Approximate values from a learned model for known or invented materials:

With ML-r²SCAN with HSE06 band edges, we obtain for O vacancy in ZnIn2O4 [Fd-3m] (remark: further charges may be stable) a transition level above valence band (+1/0) of 2.58 eV.
With ML-HSE06, we obtain for an Al substitutional on Zn in trigonal barium zincate (BaZnO2) [P3121] (remark: further charges may be stable) a transition level above valence band (+1/0) of 3.95 eV.
Calculations on a Tm substitutional on Ba in cubic barium stannate (BaSnO3) [Pm-3m] with ML-HSE06 (remark: further charges may be stable; 4f levels left out) yield a transition level above valence band (+1/0) of 2.56 eV.
With ML-r²SCAN with HSE06 band edges, we obtain for a Cl substitutional on O in monoclinic Tl2HfO3 [P21] (remark: further charges may be stable) a transition level above valence band (+1/0) of 2.63 eV.
With ML-DD-RSH-CAM, we obtain for a Nb substitutional on Zr in rhombohedral CaZr4(AsO4)6 [R-3] (remark: further charges may be stable) a transition level above valence band (+1/0) of 5.48 eV.
Calculations on a F vacancy in tetragonal TbSF [P4/nmm] with ML-r²SCAN with HSE06 band edges (remark: further charges may be stable; 4f levels left out) yield a transition level above valence band (+1/0) of 2.13 eV.
With ML-DD-RSH-CAM, we obtain for a C substitutional on N in monoclinic beryllium dinitride (BeN2) [P21/c] (remark: further charges may be stable) a transition level above valence band (+1/0) of 0.86 eV.
With ML-r²SCAN with HSE06 band edges, we obtain for Te on Sb's site in ZnSb2O4 [P42/mbc] (remark: further charges may be stable) a transition level above valence band (+1/0) of 2.77 eV.
With ML-HSE06, we obtain for a Co substitutional on Sn in rhombohedral Na3Sn2ClF6 [R-3c] (remark: further charges may be stable) a transition level above valence band (+1/0) of 0.78 eV.
With ML-HSE06, we obtain for a Cl substitutional on O in monoclinic silver metavanadate (AgVO3) [Cm] (remark: further charges may be stable) a transition level above valence band (+1/0) of 1.09 eV.
Calculations on Sn on In's site in CdIn2GeAs4 [I-42m] with ML-DD-RSH-CAM (remark: further charges may be stable) yield a transition level above valence band (+1/0) of 0.51 eV.
Calculations on an O vacancy in triclinic BaSrHfZrO6 [P-1] with ML-r²SCAN with HSE06 band edges (remark: further charges may be stable) yield a transition level above valence band (+1/0) of 4.50 eV.
With ML-DD-RSH-CAM, we obtain for a S antisite on the Zn site in cubic Hg3ZnS4 [P-43m] (remark: further charges may be stable) a transition level above valence band (+1/0) of 0.90 eV.
With ML-DD-RSH-CAM, we obtain for In on Ag's site in AgInO2 [R-3m] (remark: further charges may be stable) a transition level above valence band (+1/0) of 1.79 eV.
With ML-HSE06, we obtain for a F substitutional on S in orthorhombic perovskite calcium hafnium sulfide (remark: further charges may be stable) a transition level above valence band (+1/0) of 2.39 eV.
Calculations on a H interstitial in monoclinic Ga2Se5 [C2] with ML-HSE06 (remark: further charges may be stable) yield a transition level above valence band (+1/0) of 1.07 eV.
With ML-r²SCAN with HSE06 band edges, we obtain for a Hf substitutional on Pr in cubic Pr4Ge3O12 [I-43d] (remark: further charges may be stable; 4f levels left out) a transition level above valence band (+1/0) of 4.82 eV.
With ML-r²SCAN with HSE06 band edges, we obtain for an Yb substitutional on Na in orthorhombic RbNa2BO3 [Pmmn] (remark: further charges may be stable) a transition level above valence band (+1/0) of 4.65 eV.
Calculations on a Fe substitutional on Cd in orthorhombic HgCdS2 [Pmn21] with ML-r²SCAN+rVV10 with HSE06 band edges (remark: further charges may be stable) yield a transition level above valence band (+1/0) of 0.82 eV.
With ML-r²SCAN with HSE06 band edges, we obtain for a vanadium substitutional on Pb in monoclinic PZT 80/20 (Pb5Zr4TiO15) [Cm] (remark: further charges may be stable) a transition level above valence band (+1/0) of 2.55 eV.
With ML-HSE06, we obtain for an O substitutional on S in monoclinic zirconium trisulfide (ZrS3) [P21/m] (remark: further charges may be stable) a transition level above valence band (+1/0) of 0.20 eV.
Calculations on a Cr substitutional on Zn in orthorhombic SrZn2O3 [Immm] with ML-r²SCAN with HSE06 band edges (remark: further charges may be stable) yield a transition level above valence band (+1/0) of 2.68 eV.
Calculations on an As vacancy in tetragonal NpO(AsO4) [P4/n] with ML-HSE06 (remark: further charges may be stable) yield a transition level above valence band (+1/0) of 1.49 eV.
With ML-r²SCAN with HSE06 band edges, we obtain for an O vacancy in orthorhombic Co2TiO5 [Pnma] (remark: further charges may be stable) a transition level above valence band (+1/0) of 2.32 eV.